| Compound | Symmetry | System | Functional | Remark | ε(0/+) − Ev [eV] |
|---|---|---|---|---|---|
| tetragonal RaMo4O16P2 | I-42m | F incorporated on the O sublattice | ML-r2SCAN with HSE06 band edges | further charges may be stable | 1.25 |